Estimated by a model fitted to DFT

1. tetragonal MnPt(101) on cubic PbTe(100): ML-r2SCAN+rVV10 (remark: this method failed a lab check: work of separation) work of separation 1.41 J/m²
2. orthorhombic ScGe2(001) on trigonal CaZn2P2(10-11): ML-r2SCAN+rVV10 (remark: this method failed a lab check: work of separation) work of separation 1.33 J/m²
3. tetragonal TaO2(110) on tetragonal MnIr(112): ML-r2SCAN+rVV10 work of separation 2.08 J/m²
4. TiSi2(010) (Cmcm) on cubic YPt2(100): ML-r2SCAN+rVV10 work of separation 3.35 J/m²
5. cubic NbRh3(110) on orthorhombic Nb2B3(010): ML-r2SCAN+rVV10 work of separation 5.02 J/m²
6. cubic GdSb(100) on hexagonal LaGa2(0001): ML-r2SCAN+rVV10 work of separation 1.86 J/m²
7. tetragonal Gd2BiO2(001) on cubic YbIn(110): ML-r2SCAN+rVV10 work of separation 1.65 J/m²
8. orthorhombic Cr3C(001) on hexagonal Dy(0001): ML-r2SCAN+rVV10 work of separation 3.86 J/m²